Rough figures, taken from calculations and perturbed at random.

The entry for C on O's site next to Lu on Hf's site in monoclinic HfO2 (P21/c) records the approximate HSE06 hybrid DFT binding energy of the complex (neutral pair from neutral constituents, > 0 is attractive) as about 2.73 eV.
Using approximate HSE06 hybrid DFT, we find that the binding energy of the complex (neutral pair from neutral constituents, > 0 is attractive) for Li_Mg–Na_Mg in MgO (No. 225) is about 0.12 eV.
Modelling O_P–V_In in cubic InP (No. 216) (remark: O_P–v_In can rearrange into a lower defect; v_In(0) can rearrange into a lower defect; the host may rearrange around v_In(0); v_In can rearrange into a lower defect) with approximate HSE06 hybrid DFT, one finds that the binding energy of the complex (neutral pair from neutral constituents, > 0 is attractive) is 1.72 eV.
Next is Sn_Ge–Liᵢ in alpha-Ge, where approximate HSE06 hybrid DFT puts the binding energy of the complex (neutral pair from neutral constituents, > 0 is attractive) at about 0.05 eV.
The approximate HSE06 hybrid DFT prediction for the binding energy of the complex (neutral pair from neutral constituents, > 0 is attractive) of In_Zn–Li_Zn in zincblende ZnSe is about 3.18 eV.
The short answer is that the approximate HSE06 hybrid DFT binding energy of the complex (neutral pair from neutral constituents, > 0 is attractive) for Si_Hf–V_O in zircon-type HfSiO₄ is 1.11 eV.
